Estimates for ideal, clean interfaces

{"compound": "MgF2(110)–Pb(001) interface", "method": "surrogate r2SCAN+rVV10", "remark": "this method failed a lab check: a work of adhesion's change between two substrates", "ideal work of separation (W_sep) [J/m^2]": 0.32}
{"compound": "diamond-type C(001)–Ni(111) interface", "method": "surrogate r2SCAN+rVV10", "remark": "this method failed its lab check", "ideal work of separation (W_sep) [J/m^2]": 3.57}
{"compound": "PbF2(111)–Pt(001) interface", "method": "surrogate r2SCAN+rVV10", "remark": "this method failed a lab check: a work of adhesion's change between two substrates", "ideal work of separation (W_sep) [J/m^2]": 0.85}
{"compound": "Zr5Ge3(10-10) (P6_3/mcm) deposited on Hf3AlN(001) (Cmcm)", "method": "surrogate r2SCAN+rVV10", "separation work [J/m^2]": 3.06}